Surrogate-model predictions

When rhombohedral Bi(01-12) deposited on monoclinic Pt3Si(10-1) is calculated with surrogate r²SCAN+rVV10, the work of separation is 1.78 J/m².
We ran surrogate r²SCAN+rVV10 on hexagonal MgB2(10-11) deposited on cubic RbBr(100) (remark: this method failed a lab check: work of separation) and found that its work of separation is 0.37 J/m².
When Fm-3m PbSe(110) on Fd-3m ZnGa2O4(110) is calculated with surrogate r²SCAN+rVV10, the work of separation is 0.86 J/m².
We ran surrogate r²SCAN+rVV10 on cubic Mo3Ga(110) deposited on TaN(10-10) (P-6m2) and found that its work of separation is 3.33 J/m².
We ran surrogate r²SCAN+rVV10 on P4/mmm BaNb7O9(001) on P4/nmm NdOCl(001) (remark: this method failed a lab check: work of separation) and found that its work of separation is 0.89 J/m².
We ran surrogate r²SCAN+rVV10 on tetragonal Ta2Si(101) deposited on TaN(10-10) (P-6m2) and found that its work of separation is 3.44 J/m².
When hexagonal ZrNi3(0001) deposited on cubic PbSe(100) is calculated with surrogate r²SCAN+rVV10 (remark: this method failed a lab check: work of separation), the work of separation is 1.85 J/m².
We ran surrogate r²SCAN+rVV10 on cubic HoMg(100) deposited on cubic InP(100) (remark: this method failed a lab check: work of separation) and found that its work of separation is 3.18 J/m².
We ran surrogate r²SCAN+rVV10 on hexagonal Ta4AlC3(0001) deposited on orthorhombic Zr3AlN(001) and found that its work of separation is 3.77 J/m².
We ran surrogate r²SCAN+rVV10 on cubic Bi2Ru2O7(110) deposited on cubic VFeSb(110) (remark: this method failed a lab check: work of separation) and found that its work of separation is 2.73 J/m².
We ran surrogate r²SCAN+rVV10 on CoAl(110) on Sc2Si2O7(110) (thortveitite type) (remark: this method failed a lab check: a work of adhesion's change between two substrates) and found that its work of separation is 0.81 J/m².
We ran surrogate r²SCAN+rVV10 on cubic KBr(100) deposited on orthorhombic TlF3(010) and found that its work of separation is 0.48 J/m².